{"compound": "ScSnS3", "space_group": "R-3", "system": "P on Sn's site", "method": "ML-HSE06 hybrid DFT", "remark": "further charges may be stable", "donor level (0/+1) above Ev [eV]": 1.05}
{"compound": "Ga2Se3 (gallium sesquiselenide)", "space_group": "Cc", "system": "point defect Se_Ga", "method": "ML-DD-RSH-CAM", "remark": "further charges may be stable", "donor level (0/+1) above Ev [eV]": 0.52}
{"compound": "Sr2GaPN4", "space_group": "I-4", "system": "C on N's site", "method": "ML-HSE06 hybrid DFT", "remark": "further charges may be stable", "donor level (0/+1) above Ev [eV]": 0.71}
{"compound": "BaHg2S3", "space_group": "Cmc2_1", "system": "point defect S_Hg", "method": "ML-r²SCAN+rVV10 with HSE06 band edges", "remark": "further charges may be stable", "donor level (0/+1) above Ev [eV]": 0.62}
{"compound": "HgZn7Te8", "space_group": "F-43m", "system": "point defect Te_i", "method": "ML-r²SCAN+rVV10 with HSE06 band edges", "remark": "further charges may be stable", "donor level (0/+1) above Ev [eV]": 0.30}
{"compound": "laurionite-type barium hydroxide iodide", "system": "point defect N_O", "method": "ML-DD-RSH-CAM", "remark": "further charges may be stable", "donor level (0/+1) above Ev [eV]": 2.74}
{"compound": "GaAl3N4", "space_group": "P-43m", "system": "Al on N's site", "method": "ML-r²SCAN with HSE06 band edges", "remark": "further charges may be stable", "donor level (0/+1) above Ev [eV]": 3.37}
{"compound": "Ca2P2S6", "space_group": "C2/m", "system": "point defect La_Ca", "method": "ML-r²SCAN with HSE06 band edges", "remark": "further charges may be stable", "donor level (0/+1) above Ev [eV]": 2.94}
{"compound": "Ag2NiGeSe4", "space_group": "I-4", "system": "point defect V_Se", "method": "ML-HSE06 hybrid DFT", "remark": "further charges may be stable", "donor level (0/+1) above Ev [eV]": 0.31}
{"compound": "NaPbB5O9", "space_group": "P2_1/c", "system": "point defect Hf_B", "method": "ML-HSE06 hybrid DFT", "remark": "further charges may be stable", "donor level (0/+1) above Ev [eV]": 4.57}
{"compound": "Ca3Zn3Cr2O12", "space_group": "Ia-3d", "system": "point defect As_Cr", "method": "ML-HSE06 hybrid DFT", "remark": "further charges may be stable", "donor level (0/+1) above Ev [eV]": 1.24}
{"compound": "In3AlN4", "space_group": "Cm", "system": "point defect H_i", "method": "ML-r²SCAN with HSE06 band edges", "remark": "further charges may be stable", "donor level (0/+1) above Ev [eV]": 1.38}